Compound; Space group; Method; Remark; Result
BiOCl monolayer/AuIn₂(111) interface; -; ML-r2SCAN+rVV10; -; unrelaxed work of separation 0.27 J/m²
trigonal Mo₂VSe₂S₄; No. 156; ML-HSE06; -; electronic permittivity 12.4
amorphous Y52Si48 oxynitride with 38% N; -; an ML model of a learned potential; -; density 4.21 g/cm³
BaGe on a Ge(110) substrate; -; ML-r2SCAN with HSE06 band edges; this method failed a lab check; electron barrier 0.64 eV